# Estimates from a network trained on simulations for real and hypothetical materials (not first-principles results)

compound, space group, system, functional, remark, result
Sr-terminated SrHfO3(101) covered by Li(110), -, -, ML-r2SCAN+rVV10, this method failed a lab check, interfacial work of separation 0.96 J m-2
CdTe(001)/PdCu3 interface, -, -, ML-r²SCAN, -, specific interface energy γ_i 0.77 J m-2
As3Ba2PPdPt3, No. 115, -, ML-PBEsol, -, formation energy per atom -0.84 eV per atom
a-Zr0.4Ti0.39Si0.15Hf0.06O2, -, -, ML-r²SCAN, a learned potential made the glass, low-frequency dielectric constant 20.3
MgZnSe2, Cm, "H on Se's site, in the growth that favours it most", ML-r2SCAN+rVV10 with HSE06 band edges, further charges may be stable, midgap formation energy 1.85 eV
GeO4Zr(111), No. 13, -, ML-r²SCAN, -, surface formation energy 1.26 J m-2
AsHgNaO4(100), No. 62, -, ML-r²SCAN, -, IP 6.03 eV
La3Si2Ti3Zn6, No. 12, -, ML-r²SCAN, -, predicted VBM–CBM gap 0.00 eV
Ga12RuTb4, No. 229, -, ML-r²SCAN, -, modulus of rigidity 56 GPa
a-Ge12Se7Te81, -, -, ML-r2SCAN+rVV10, a learned potential made the glass, mass density 5.47 g/cm3
a-Ge6Se24Te70, -, -, ML-r2SCAN+rVV10, a learned potential made the glass, modulus of elasticity 17.9 GPa
Al23In68Nb9 metallic glass, -, -, ML-r²SCAN, a learned potential made the glass, energy of formation ΔE_f 0.08 eV per atom
"hexagonal MoS2(0001) on an AlTaO4(001) substrate, lattice match 3", -, -, ML-r2SCAN+rVV10, this method failed a lab check, interfacial work of separation 0.32 J m-2
a-B0.37Si0.29Al0.22La0.12OxNy (N/(N+O) = 0.79), -, -, ML-r2SCAN+rVV10, a learned potential made the glass, modulus of elasticity 152 GPa
C13H18N2O, No. 4, -, ML-HSE06, -, high-frequency relative permittivity 2.61
Ba3Sc2SrZn12, No. 174, -, ML-r²SCAN, -, plasma frequency 2.87 eV
starovaite (Cu5KO13V3), -, "(001)-oriented surface, from the bulk band edges", ML-r2SCAN+rVV10, -, IP 5.69 eV
R-3c Ga2O3(10-11) on Fm-3m TbN(100), -, -, ML-r2SCAN+rVV10 with HSE06 band edges, 4f levels left out, valence band offset E_v(Ga2O3) − E_v(TbN) -3.18 eV
Sr3In4Ga2, C2/m, -, ML-r²SCAN, -, plasma frequency 2.80 eV
a-Ge18Sb9Se45Te28, -, -, ML-r²SCAN, a learned potential made the glass, low-frequency dielectric constant 15.9
a-As38Ga24S21Si9Te8, -, -, ML-r2SCAN+D3, a learned potential made the glass, predicted E_g excluding tail states 1.63 eV
Al2BN3(190), No. 36, -, ML-r²SCAN, -, IP 5.81 eV
a-As34Ga7Se15Te44, -, -, an ML model of a learned potential, -, mass density 5.13 g/cm3
single-layer MoSe2 on a RuO2(110) electrode, -, -, ML-r2SCAN+rVV10, -, work of separation without relaxation 0.42 J m-2